- FrNaPo (P4/nmm): ML-r2SCAN+rVV10 m$_{h}$* 1.5 mₑ
- Al0.6875Ga0.3125As0.5625P0.4375/Al0.5Ga0.5As0.25Sb0.75 on GaAs(110): ML-HSE06 + spin-orbit coupling (remark: this method failed a lab check) E$_{v}$(Al$_{0.6875}$Ga$_{0.3125}$As$_{0.5625}$P$_{0.4375}$) - E$_{v}$(Al$_{0.5}$Ga$_{0.5}$As$_{0.25}$Sb$_{0.75}$) -1.3 eV
- Fd-3m YRh2(111) on R-3m NaScO2(10-11): ML-r2SCAN+rVV10 (remark: this method failed a lab check) interfacial work of separation 1.7 J m-2
- Cr (Im-3m), dilute Y solute: ML-DFT (r2SCAN) E$_{sol}$ relative to the pure solute element 3.2 eV
- antimony (01-12)/ML WSSe (Se side down): ML-r2SCAN+rVV10 with HSE06 band edges (remark: this method failed a lab check) Schottky barrier to the conduction band 0.9 eV
- NiBr$_{3}$Cl$_{3}$F$_{2}$ (C222, No. 21): ML-r2SCAN+rVV10 shear modulus 7 GPa
- CuGa$_{2}$SSe$_{2}$ (I-4m2, No. 119), S$_{\mathrm{Se}}$, at the allowed chemical potentials that minimize its formation energy: ML-r2SCAN with HSE06 band edges (remark: further charges may be stable) formation energy (E$_{F}$ = E$_{g}$/2) 0.0 eV
- Zn2ScAsO6 (C2/c): ML-hybrid DFT (HSE06) estimated bandgap 4.2 eV
- a-HfO$_{2}$–crystalline Ca$_{3}$ZrN$_{4}$ interface, with 4.5 interfacial O atoms per nm²: ML-DFT (r2SCAN) (remark: a learned potential made the glass; this method failed a lab check) eWF 3.7 eV
- LaY$_{4}$Cd$_{2}$Au$_{2}$S$_{9}$ (P-6m2, No. 187): ML-DFT (LDA) estimated bandgap 0.0 eV
- SrY$_{3}$O$_{5}$ (Cmcm, No. 63): ML-r2SCAN+rVV10 estimated bandgap 0.0 eV
- CdInPS (R3m, No. 160), Al$_{\mathrm{In}}$, at the allowed chemical potentials that minimize its formation energy: ML-r2SCAN+rVV10 with HSE06 band edges (remark: further charges may be stable) formation energy (E$_{F}$ = E$_{g}$/2) 0.1 eV